Machine-learning estimates for real and hypothetical materials:

compound & symmetry & method & V/N [Å^3/atom] \\
\hline
Zr$_{2}$NiSi$_{2}$ & Immm & ML-DFT (r2SCAN) & 16.0 \\
CaMn$_{6}$Zn$_{2}$Bi$_{3}$O$_{15}$ & I2$_{1}$2$_{1}$2$_{1}$ & ML-r2SCAN+U & 13.0 \\
Sr$_{6}$SiAs$_{2}$Te$_{3}$ & C2/m & ML-r2SCAN+rVV10 & 33.6 \\
Ni3Cu2Pd & Cmmm & ML-DFT (r2SCAN) & 11.6 \\